Output of a DFT surrogate for possibly hypothetical materials (not simulated directly).

Calculations on terbium-site tantalum in CuTb2CsSe4 (Cmcm, orthorhombic) with ML-r²SCAN+rVV10 with HSE06 band edges (remark: further charges may be stable; 4f levels left out) yield a (0/+1) CTL above the VBM of 1.01 eV. With ML-DFT-HSE06, we obtain for nickel-site aluminum in NiCd3S4 (P-43m, cubic) (remark: further charges may be stable) a (0/+1) CTL above the VBM of 1.72 eV. Calculations on Zr on Dy's site in DyVO4 (I41/amd) with ML-r²SCAN with HSE06 band edges (remark: further charges may be stable; 4f levels left out) yield a (0/+1) CTL above the VBM of 3.68 eV. Calculations on interstitial O in Tl2TeO6 (P321) with ML-r²SCAN with HSE06 band edges (remark: further charges may be stable) yield a (0/+1) CTL above the VBM of 1.29 eV. Calculations on interstitial In in Y2TiIn6Si3O20 (P21/c) with ML-r²SCAN with HSE06 band edges (remark: further charges may be stable) yield a (0/+1) CTL above the VBM of 4.03 eV. With ML-r²SCAN with HSE06 band edges, we obtain for scandium-site zirconium in InScAg2O4 (P-3m1, trigonal) (remark: further charges may be stable) a (0/+1) CTL above the VBM of 2.11 eV. Calculations on interstitial Li in BiZnO3 (P-1) with ML-r²SCAN with HSE06 band edges (remark: further charges may be stable) yield a (0/+1) CTL above the VBM of 1.89 eV. With ML-r²SCAN with HSE06 band edges, we obtain for an oxygen monovacancy in Al2ScLa3O9 (P-3c1, trigonal) (remark: further charges may be stable) a (0/+1) CTL above the VBM of 4.11 eV. Calculations on germanium-site aluminum in strontium metagermanate (P212121, orthorhombic) with ML-DFT-HSE06 (remark: further charges may be stable) yield a (0/+1) CTL above the VBM of 1.08 eV. Calculations on antisite silicon on the phosphorus sublattice in zinc silicon diphosphide (I-42d, tetragonal) with ML-DFT-HSE06 (remark: further charges may be stable) yield a (0/+1) CTL above the VBM of 0.21 eV. With ML-DFT-HSE06, we obtain for Na vacancy in Na8PbO6 (R-3) (remark: further charges may be stable) a (0/+1) CTL above the VBM of 0.50 eV. Calculations on oxygen-site chlorine in o-phosphoric anhydride with ML-r²SCAN with HSE06 band edges (remark: further charges may be stable) yield a (0/+1) CTL above the VBM of 4.63 eV.